A H interstitial defect (H(i)) in ordered Mg0.5Hg0.5Se (space group P-4m2, no. 115) was studied in ML-HSE06 (remark: further charges may be stable), where its transition level ε(+1/0) measured from the VBM equals 1.52 eV.
Si on Sb's site in Li3SbO4 (space group P2/c) was studied in ML-r²SCAN with HSE06 band edges (remark: further charges may be stable), where its transition level ε(+1/0) measured from the VBM equals 1.25 eV.